Estimated by a model fitted to DFT

[ML-estimated HSE06] α-Al2O3, Li_Al-Y_Al complex (remark: shallow levels aren't counted): position of the +1/0 level above the VBM = 0.83 eV
[ML-predicted HSE06] 4H-SiC, Ag_Si-P_Si complex (remark: shallow levels aren't counted): +1/0 charge-state transition energy above the VBM = 0.49 eV
[ML-predicted HSE06] polar orthorhombic HfO2, vacant Hf site with a single N interstitial as its nearest neighbour (remark: shallow levels aren't counted): +2/+1 level, VBM-referenced = 1.16 eV
[estimated HSE06] Hf0.5Zr0.5O2 in hafnia's polar orthorhombic form, with Hf and Zr in alternate (001) planes, complex of a single P atom replacing Zr and one Ti atom in place of a host Hf atom at nearest-neighbour separation (remark: shallow levels aren't counted): transition level above valence band (-4/-5) = 5.42 eV